CaMg2Au4 (space group Immm) | ML-DFT (r2SCAN) | permittivity at 633 nm (ε1): -13.1